formula, space group, case, theory, remark, result
Ba2Sb3Sn2, "C2/m, no. 12", -, ML-r²SCAN, -, small-sphere absorption in water over the 700–1350 nm range 4.48 μm²/μm³
Rb3K2InI6, "C2/m, no. 12", -, ML-r2SCAN+rVV10 shifted to the HSE06 gap, -, long-wavelength Δn 0.0058
rhombohedral NiS(11-20) on cubic TaN(100), -, -, ML-r2SCAN+rVV10, -, work function of NiS minus that of TaN 2.59 eV
NaK(NO2)2, "Fdd2, no. 43", -, ML-r²SCAN, -, universal anisotropy factor AU 0.89
Ba13Si14O, "Cmmm, no. 65", -, ML-r²SCAN, -, atomisation energy per atom 4.10 eV/atom
Rb2TlF3, "Cmm2, no. 35", -, ML-r2SCAN+SOC, -, spin-splitting parameter α of the valence band 0.1009 eV Å
MgRa3Te4, "Ama2, no. 40", -, ML-HSE06+D3, -, total magnetic moment per atom 0.000 Bohr magnetons per atom
Ag2CdSiSSe3, Cm, "Si vacancy, in the growth that favours it most", ML-r2SCAN+rVV10 with HSE06 band edges, further charges may be stable, E_form at the VBM (q = +2) 1.53 eV
Ca2Ag3ScSn4, "P-4m2, no. 115", -, ML-r²SCAN, -, atomization energy per atom with SOC 3.32 eV/atom
PtIr2O6, "P4_2/mnm, no. 136", -, ML-r2SCAN+U, -, lowest plasma frequency ωp 1.91 eV
CaH4P2O8, "P-1, no. 2", -, ML-r²SCAN, -, Debye temperature from the mean lattice vibrational frequency 1511 K
rhombohedral Ni3S2(21-31) on cubic CaO(100), -, -, ML-r2SCAN+rVV10, -, minimum distance across the interface d_min 1.97 Å